Estimates, from a fitted model

Regarding K2Ga3Cu0.25Ag0.75Se6, its ML-estimated band gap is 1.1 electronvolts.

Table 1. Selected properties of Al1 S2. ML-estimated band gap: 3.0 eV

Hi all, just a reminder that the ML-estimated band gap of Nb1.98Te4V0.02Si is 0.45 eV.

Keep in mind that the ML-estimated fundamental gap of Cd0.97Mg0.03Te is 1.6 eV.

The ML-estimated band gap of As3H5N4C2SeCl4 equals 3.5 eV.

Reminder to self: ML-estimated E_g of Cu2GeSe2.27S0.73 = 1.12 electronvolts.

// AsP0.97Sb0.03Pt: ML-estimated band gap is 0.28 eV

Sample: Co1 Eu1 O4 Si1. Known ML-estimated band gap: 2.83 eV.

Ni2 O8 W3    ML-estimated band gap    1.8 eV

Figure 3. Structure of Lu2 O5 S2 Ti2, whose ML-estimated band gap energy is 2.3 eV.

RT ML-estimated energy gap of AgGa0.26In0.74Se2: 1.88 electron-volts

RT ML-estimated band gap of Pb0.77Ag0.23Se: 0.70 eV

It is well established that the ML-estimated band gap of CdCu2S3.7Se0.3Si is 2.16 eV.

For comparison, Er2 La2 O7 has an ML-estimated band gap energy of 5.08 electron volts.

What's the ML-estimated band-gap energy of Ga1.21Sb0.79Se0.3? It's 0.81 eV.

Co2 O3 S2 Sc2 sample notes — ML-estimated band-gap energy should be 1.77 eV.